Values estimated by a neural network for possibly hypothetical materials (not first-principles results):

With ML-r²SCAN, we obtain for MnNiPdIn (F-43m) a reflectance at 633 nm of 51 %. With ML-r2SCAN+rVV10, we obtain for La6AgSe5 (C2/m) a reflectance at 633 nm of 46 %. Calculations on Al3Ga4H3Rh2 (I4mm) with ML-r²SCAN yield a reflectance at 633 nm of 54 %. Calculations on BaIrInAl2 (P4/mmm) with ML-r²SCAN yield a reflectance at 633 nm of 45 %. Calculations on Ir2SnSi (Pmmn) with ML-r²SCAN yield a reflectance at 633 nm of 51 %. Calculations on CoNb5Rh2 (P-4m2) with ML-r²SCAN yield a reflectance at 633 nm of 65 %. Calculations on Mg2Ag7Sn2Bi (Cmmm) with ML-r²SCAN yield a reflectance at 633 nm of 66 %. With ML-r²SCAN, we obtain for RuZn7 (Fm-3m) a reflectance at 633 nm of 52 %.